Estimated by a model fitted to DFT

formula; symmetry; system; theory; migration barrier [eV]
nickel (Ni); No. 225; migration of the C_Ni–V_Ni pair, fcc; estimated DFT-r2SCAN; 1.23
SiC; P63mc; F migration by the vacancy mechanism, 4H, on Si's site, paired with a vacancy of Si, charge +1; ML-DFT-r2SCAN; 6.74
gallium antimonide (GaSb); No. 216; migration of the Ag_Ga–V_Ga pair, zinc-blende, -1 charge state; ML-estimated DFT-r2SCAN; 1.65
lithium tantalate (LiTaO3); No. 161; As diffusing interstitially, rhombohedral, -1 charge state; ML-estimated DFT-HSE06; 0.75
zirconia (ZrO2); No. 14; W diffusing interstitially, monoclinic, neutral; estimated DFT-r2SCAN; 2.96
gallium arsenide (GaAs); No. 216; Ge diffusing interstitially, zinc-blende, -2 charge state; ML-DFT-r2SCAN; 0.94
Ga2O3; C2/m; N migration by the interstitial mechanism, β-phase, charge -1; surrogate DFT-r2SCAN; 1.16
scandium oxide (Sc2O3); No. 206; Co diffusing interstitially, bixbyite, +1 charge state; surrogate DFT-r2SCAN; 1.5
zinc telluride (ZnTe); No. 216; Al diffusing interstitially, zinc-blende, +3 charge state; ML-DFT-r2SCAN; 1.11
silicon nitride (Si3N4); No. 176; Hf diffusing interstitially, β-phase, neutral; ML-predicted DFT-r2SCAN; 0.64
zinc sulfide (ZnS); No. 216; migration of the As_S–V_S pair, zinc-blende, +1 charge state; ML-predicted DFT-r2SCAN; 1.79
Al2O3; R-3c; Ta migration by the interstitial mechanism, corundum, charge +3; surrogate DFT-r2SCAN; 3.45